Estimates for ideal, clean interfaces

I4/m Nb4N5(100) on I4/mcm Hf2Ge(101); ML-estimated r2SCAN+rVV10; work of separation per unit area 2.99 J/m2
film of Ni(111) on HfSi(210); ML-estimated r2SCAN+rVV10 (remark: this method has passed no lab check, and failed one on pairs that react); interface separation energy 3.97 J/m2
SrMoO4(001)/ZnAs2(100); ML-estimated r2SCAN+rVV10; work of separation per unit area 0.55 J/m2
P4/mmm CoPt(001) on R-3 Ba2BiSbO6(01-12); ML-estimated r2SCAN+rVV10 (remark: this method failed a lab check: work of separation); work of separation per unit area 0.78 J/m2
Ni(111)/KGa3(112); ML-estimated r2SCAN+rVV10 (remark: this method failed a lab check: work of separation); work of separation per unit area 2.47 J/m2
orthorhombic SrZrO3(101)/SiGe(110); ML-estimated r2SCAN+rVV10; work of separation per unit area 1.17 J/m2
Fm-3m Pd(110) on P63mc CdBr2(0001) [4H polytype]; ML-estimated r2SCAN+rVV10 (remark: this method failed a lab check: work of separation); work of separation per unit area 0.69 J/m2
V3B2(110)/RbTbS2(10-14); ML-estimated r2SCAN+rVV10 (remark: this method failed a lab check: work of separation); work of separation per unit area 2.08 J/m2
film of CoAl(110) on CaTiO3(001); ML-estimated r2SCAN+rVV10 (remark: this method failed a lab check: a work of adhesion's change between two substrates); interface separation energy 1.09 J/m2
Mo2N(001)/VB2(10-12); ML-estimated r2SCAN+rVV10; work of separation per unit area 4.85 J/m2
Fm-3m Pd(100) on Pm-3m NdB6(111); ML-estimated r2SCAN+rVV10; work of separation per unit area 3.11 J/m2
Ta2O5(110)/K2SO4(100); ML-estimated r2SCAN+rVV10; work of separation per unit area 0.71 J/m2
Ag3Sn(001)/Sn(110); ML-estimated r2SCAN+rVV10; work of separation per unit area 1.23 J/m2
film of CuAu(101) on B-terminated W2B(001); ML-estimated r2SCAN+rVV10 (remark: this method has passed no lab check, and failed one on pairs that react); interface separation energy 3.07 J/m2
NiSb2(010)/ScRh3(100); ML-estimated r2SCAN+rVV10; work of separation per unit area 3.1 J/m2
Hf2Si(101)/ε-GaSe(0001); ML-estimated r2SCAN+rVV10 (remark: this method failed a lab check: work of separation); work of separation per unit area 0.85 J/m2
TaIr3(100)/Ta(111); ML-estimated r2SCAN+rVV10; work of separation per unit area 5.68 J/m2
Fm-3m Cu(100) on Pm-3m Sr3SnO(110); ML-estimated r2SCAN+rVV10; work of separation per unit area 1.17 J/m2
I41/amd HfSiO4(110) on Fm-3m CaS(100); ML-estimated r2SCAN+rVV10; work of separation per unit area 0.45 J/m2
I-4 Zr3Te(110) on Pm-3m SrMg(100); ML-estimated r2SCAN+rVV10; work of separation per unit area 2.13 J/m2
CuAu3(110)/La2Zr2O7(110); ML-estimated r2SCAN+rVV10 (remark: this method failed a lab check: work of separation); work of separation per unit area 1 J/m2
CoF2(110)/BaAu2P4(001); ML-estimated r2SCAN+rVV10; work of separation per unit area 0.76 J/m2
SnS2(0001)/RbN3(100); ML-estimated r2SCAN+rVV10; work of separation per unit area 0.26 J/m2
BeTe(110)/In6S7(100); ML-estimated r2SCAN+rVV10; work of separation per unit area 0.73 J/m2